We used a machine-learned model to estimate what the named method would give for every value below; these are not calculations or measurements. Some random noise has been added.

As for an overlayer of Rh(001) on β-gallia-structured Ga2O3(100) with 2.8e14 atoms/cm² of hydrogen at the buried interface (remark: this method failed a lab check: a work of adhesion's change between two substrates), the interfacial work of separation with estimated r2SCAN+rVV10 comes out at 1.1 J m-2.
Turning to the Pd(001)/O-ended PtCoO2(0001) interface after the addition of 7.3 carbon atoms per square nanometre (remark: not checked against measurements), the estimated r2SCAN relaxed separation work (lower of the values for leaving the impurity on the film or on the substrate) amounts to 1.1 J m-2.
We consider an overlayer of Al(111) on β-silicon nitride-structured Si3N4(10-10) with an amount of fluorine equivalent to 2/3 ML at the buried interface (remark: not checked against measurements), for which the estimated r2SCAN relaxed separation work is 2.4 J m-2.
If estimated r2SCAN+rVV10 is used for NiSi(011) covered first with an amount of chlorine equivalent to 1/4 ML and then with In(101) (remark: this method has passed no lab check, and failed one on pairs that react), the resulting work of separation (relaxed separated slabs minus the joined interface, per unit area, with the impurity on its preferred side) is 1.1 J m-2.
We report the estimated r2SCAN+rVV10 work of separation (relaxed, with the impurity staying on whichever surface gives the lower energy) for Ag(001) on NbSi2(11-21) with a sheet density of 1.2e15 carbon atoms per cm² trapped beneath the film (remark: this method has passed no lab check, and failed one on pairs that react) as 0.9 J m-2.
In estimated r2SCAN+rVV10, the relaxed work of separation (cost per unit area of detaching the film, with the impurity on the more favourable face) associated with Al3Sc(111) on Ti-ended TiB2(0001) with 5.8e14 atoms/cm² of zirconium where the two meet (remark: this method has passed no lab check, and failed one on pairs that react) is 3.53 J m-2.
Within estimated r2SCAN+rVV10, the work of separation (relaxed separated slabs minus the joined interface, per unit area, with the impurity on its preferred side) for Ag(001) on SnO2(101) with a sheet density of 4.3e14 chlorine atoms per cm² where the two meet (remark: this method failed a lab check: a work of adhesion's change between two substrates) comes to 0.8 J m-2.
